At the ML-r2SCAN meta-GGA level, O5Se2Ti2Y2 (C2/m) shows a hole effective mass of 0.73 m_e.
According to ML-r²SCAN+rVV10, TcCl4 (Pbca) has a hole effective mass of 14.0 m_e.
At the ML-r²SCAN+U level, AgKMo3O10 (Pnma) shows a hole effective mass of 7.9 m_e.
According to ML-r²SCAN+rVV10, Cl6PbZr (P-31c) has a hole effective mass of 3.21 m_e.
At the ML-r²SCAN+rVV10 level, I6NaRb3Tl2 (C2/m) shows a hole effective mass of 2.87 m_e.
According to ML-r2SCAN meta-GGA, Na3Ca3Gd3AlF21 (Cmc21) has a hole effective mass of 20.2 m_e.
At the ML-r2SCAN meta-GGA level, H6IrLiMg (F-43m) shows a hole effective mass of 3.5 m_e.
According to ML-r2SCAN meta-GGA, AuO24Sn7Sr8 (P-1) has a hole effective mass of 5.9 m_e.